Calculated results with some random noise added

{"formula": "Y3Al5O12", "case": "Ta_i carrying total charge +5, garnet", "xc": "approximate HSE06", "remark": "In r2SCAN a form with the displaced host atom further from the guest, or the host further rearranged, lies up to 0.5 eV below the lowest compact form", "migration barrier (in all three dimensions) [eV]": 2.26}